# Surrogate-model predictions for materials that may not exist

crystal, space group, method, valence spin splitting coefficient α [eV Å]
B2 NaF, -, ML-r2SCAN with spin–orbit coupling, 0.0000
BiGeSe4, P21/c, ML-r2SCAN with spin–orbit coupling, 0.0000
Cs2RbAsCl6, Fm-3m, ML-r2SCAN with spin–orbit coupling, 0.0000
Pa2O4Se, R-3m, ML-r2SCAN with spin–orbit coupling, 0.0000
HfSiTeP4S13, I-42m, ML-r2SCAN with spin–orbit coupling, 0.0719
SrCa5Sb4, P-3m1, ML-r2SCAN with spin–orbit coupling, 0.0000
C8H16I4S4Sn, Cmcm, ML-r2SCAN with spin–orbit coupling, 0.0000
Cs3ScV2O8, P-3m1, ML-r2SCAN with spin–orbit coupling, 0.0000
C7HBrCsNO4, P2_1/c, ML-r2SCAN with spin–orbit coupling, 0.0000
CuTiPSe5, P-1, ML-r2SCAN with spin–orbit coupling, 0.0000
CsLaTiS4, P2_1/m, ML-r2SCAN with spin–orbit coupling, 0.0000
CdBi2P2O9, Pbcn, ML-r2SCAN with spin–orbit coupling, 0.0000
Bi3LaO6, R-3, ML-r2SCAN with spin–orbit coupling, 0.0000
C6H8Br2N2Pd, P2/c, ML-r2SCAN with spin–orbit coupling, 0.0000
K2Zn3Se4, Fddd, ML-r2SCAN with spin–orbit coupling, 0.0000
Na2KTl3Cl6, C2/m, ML-r2SCAN with spin–orbit coupling, 0.0000
LiGdW2O8, P2/c, ML-r2SCAN with spin–orbit coupling, 0.0000
K2In4SnHgI2Cl6, P-1, ML-r2SCAN with spin–orbit coupling, 0.0000
Si8H4FP3O3, P-1, ML-r2SCAN with spin–orbit coupling, 0.0000
Ni2HfO4, Fd-3m, ML-r2SCAN with spin–orbit coupling, 0.0000
CsLiZrTe3, P2_1/m, ML-r2SCAN with spin–orbit coupling, 0.0000
Sr5HgTe6, C2/m, ML-r2SCAN with spin–orbit coupling, 0.0000
Ac2O2(MoO4), C2/c, ML-r2SCAN with spin–orbit coupling, 0.0000
K2CdSbH, P2_1/m, ML-r2SCAN with spin–orbit coupling, 0.0000
Bi2Mg9Te6, C2, ML-r2SCAN with spin–orbit coupling, 0.1538
NiGaS2Cl, Cc, ML-r2SCAN with spin–orbit coupling, 0.0861
H3KCr2S8, P-3m1, ML-r2SCAN with spin–orbit coupling, 0.0000
K2MoO4, Pnma, ML-r2SCAN with spin–orbit coupling, 0.0000
Cs2K3H5, C2/m, ML-r2SCAN with spin–orbit coupling, 0.0000
Pa2SCl8, C2/m, ML-r2SCAN with spin–orbit coupling, 0.0000
Ba9Sc2Si6O24, R-3, ML-r2SCAN with spin–orbit coupling, 0.0000
Ba6TeSe5, C2/m, ML-r2SCAN with spin–orbit coupling, 0.0000